# Estimates from a network trained on simulations for known or invented materials (not simulated directly)

Calculations on GdSeI in Pmmn with ML-r2SCAN+rVV10 yield an n-type DOS effective mass of 7.6 m_0.